# ML estimates for known or invented materials (not first-principles results)

According to ML-r2SCAN+rVV10 with HSE06 band edges, a vacancy on the Y sublattice in YBiTe3 [R-3m] (at the allowed chemical potentials that minimize its formation energy) (remark: further charges may be stable) has a formation energy with Fermi level in mid gap of 0.62 eV. At the ML-HSE06 level, a (10-1)-oriented surface of Pb2S3 [P21/m] (from the bulk band edges) shows an ionization energy of 5.34 eV. According to ML-r2SCAN+rVV10, WSSe monolayer (S side down) contacted by VN (100) has a unrelaxed work of separation of 0.60 J/m². At the ML-HSE06 level, Mg8W16O55Te [P1] shows an estimated band gap of 2.47 eV.